Formula & Case & Method & Enthalpy of solution from the pure element [eV] \\
\hline
bcc W & isolated Sc impurity & ML-r2SCAN & 0.17 \\
body-centered cubic Ta & isolated Ti impurity & ML-r2SCAN & 0.30 \\